Predictions of a model fitted to DFT for possibly hypothetical materials.

trigonal MgCl2(0001)/hexagonal CuI(10-10) heterostructure
functional: ML-r²SCAN+rVV10 with HSE06 band edges
valence offset (film less substrate): -3.4 eV

junction between Si1−xGex (x = 0.875) and Si1−xGex (x = 0.09375) (substrate: GaAs(110))
functional: ML-HSE06 + spin-orbit coupling
remark: this method failed a lab check
electron barrier from the first layer into the second: -0.4 eV

Sc4Nb2Al3FeIr3 in P2/m, (012)-oriented surface
functional: ML-RPBE
adsorption energy of CO by RPBE: -2.2 eV

Sn4O7 in P2/m
functional: ML-r²SCAN
hole mass: 1.3 m_e